Estimated by a model fitted to DFT

Task: estimate the ML-r²SCAN+rVV10 result for Pt₂B(0001) with a Ta₅N₆(0001) overlayer.
Answer: work of interfacial separation 3.7 J/m2

Task: estimate the ML-r²SCAN+rVV10 result for Sr₃SiO(100) with a BaSnF₆(11-20) overlayer.
Answer: work of interfacial separation 0.9 J/m2

Task: estimate the ML-r²SCAN+rVV10 result for P63/mmc Hf(10-11) on P4/mbm Nb3B2(100).
Answer: work of interfacial separation 4.5 J/m2

Task: estimate the ML-r²SCAN+rVV10 result for Ni₅Ge₃(100) with a Ti₄O₅(100) overlayer.
Answer: work of interfacial separation 2.9 J/m2

Task: estimate the ML-r²SCAN+rVV10 result for Ni₃Si(100) with a LaCd(100) overlayer.
Answer: work of interfacial separation 3.7 J/m2

Q: What does ML-r²SCAN+rVV10 give for Ni(111) on BN(110) (zinc blende structure) (remark: this method failed its lab check)?
A: The work of separation (WoS) is 2.1 J/m2.

Q: What does ML-r²SCAN+rVV10 give for InF₃(10-14) with a SiO₂(001) (P4₁2₁2) overlayer?
A: The work of interfacial separation is 2.4 J/m2.

Q: What does ML-r²SCAN+rVV10 give for Hf(0001) with a HfW₂(111) overlayer?
A: The work of interfacial separation is 6.2 J/m2.

Task: estimate the ML-r²SCAN+rVV10 result for Fd-3m TiW(110) [bcc (110)] on I-42m Cu2CdGeTe4(103) (remark: this method failed a lab check: work of separation).
Answer: work of interfacial separation 2.7 J/m2

Task: estimate the ML-r²SCAN+rVV10 result for Rb₂PtCl₆(110) with a Ti₉Se₂(010) overlayer (remark: this method failed a lab check: work of separation).
Answer: work of interfacial separation 1.3 J/m2

Task: estimate the ML-r²SCAN+rVV10 result for Al₄C₃(0001) with a Ti(0001) overlayer (remark: this method failed a lab check: work of separation).
Answer: work of interfacial separation 2.3 J/m2

Q: What does ML-r²SCAN+rVV10 give for YB₁₂(110) with an Al(111) overlayer?
A: The work of interfacial separation is 2.5 J/m2.

Q: What does ML-r²SCAN+rVV10 give for Mg₂Sn(111) with a SnO₂(101) overlayer?
A: The work of interfacial separation is 1.8 J/m2.

Task: estimate the ML-r²SCAN+rVV10 result for As₂Te₃(001) with a TiAl₃(001) overlayer (remark: this method failed a lab check: work of separation).
Answer: work of interfacial separation 2.2 J/m2

Q: What does ML-r²SCAN+rVV10 give for WSi₂(110) with a Ti₂AlN(0001) overlayer?
A: The work of interfacial separation is 5.2 J/m2.

Q: What does ML-r²SCAN+rVV10 give for Fd-3m PrPt2(100) on Fm-3m HgPo(100)?
A: The work of interfacial separation is 2 J/m2.

Task: estimate the ML-r²SCAN+rVV10 result for ZnGeP₂(110) with a SiO₂(101) (P4₁2₁2) overlayer.
Answer: work of interfacial separation 1.7 J/m2

Task: estimate the ML-r²SCAN+rVV10 result for ZrSi₂(001) with a VTc(111) overlayer.
Answer: work of interfacial separation 4.4 J/m2

Q: What does ML-r²SCAN+rVV10 give for LiO(0001) with a LaRu₂(111) overlayer (remark: this method failed a lab check: work of separation)?
A: The work of interfacial separation is 5.5 J/m2.

Task: estimate the ML-r²SCAN+rVV10 result for Sr(111)/B-terminated MgB₂(0001) (remark: this method has passed no lab check, and failed one on pairs that react).
Answer: work of separation (WoS) 3.1 J/m2

Q: What does ML-r²SCAN+rVV10 give for LaMg₂(110) with a VB(010) overlayer?
A: The work of interfacial separation is 2.9 J/m2.

Task: estimate the ML-r²SCAN+rVV10 result for SrCN₂(11-20) with a V₃B₂(100) overlayer (remark: this method failed a lab check: work of separation).
Answer: work of interfacial separation 1.6 J/m2

Task: estimate the ML-r²SCAN+rVV10 result for Sr(111)/C54-type TiSi₂(001) (remark: this method has passed no lab check, and failed one on pairs that react).
Answer: work of separation (WoS) 1.6 J/m2

Task: estimate the ML-r²SCAN+rVV10 result for Im-3m Mo(110) on Cmcm NbB(001).
Answer: work of interfacial separation 5.1 J/m2